Ag2MoCl4F2 in Fmmm, no. 69; ML-r²SCAN+U+rVV10; hole effective mass: 1.65 m₀
Al3VGaMo3F20 in Cmc21; ML-r²SCAN+U; hole effective mass: 45 m₀
NaMo(PO4)F in C2/c, no. 15; ML-r2SCAN meta-GGA; hole effective mass: 5.4 m₀
C10H12AgF3P2S2 in P1; ML-r²SCAN+rVV10; hole effective mass: 5.2 m₀
Cs2AgO(NO3) in Pca2_1, no. 29; ML-r2SCAN meta-GGA; hole effective mass: 2.15 m₀
Ba4SrHg3F12 in Im-3m; ML-r2SCAN meta-GGA; hole effective mass: 1.33 m₀
LuY35Mo6O72 in P1, no. 1; ML-r2SCAN meta-GGA; hole effective mass: 11.1 m₀
SnP2O3Cl8 in P-1, no. 2; ML-r²SCAN+rVV10; hole effective mass: 8.4 m₀
C4H6Nb2OSe in P2_12_12_1, no. 19; ML-r²SCAN+rVV10; hole effective mass: 3.3 m₀
C10H4I4N2O2 in C2/c, no. 15; ML-r²SCAN+rVV10; hole effective mass: 3.13 m₀
Ba2SrUO6 in Fm-3m, no. 225; ML-HSE06 with spin-orbit coupling where it matters, averaged at 300 K, over all directions; direction-averaged hole mass from HSE06: 1.95 m₀
half-Heusler DyNiSb; ML-r2SCAN meta-GGA; hole effective mass: 0.33 m₀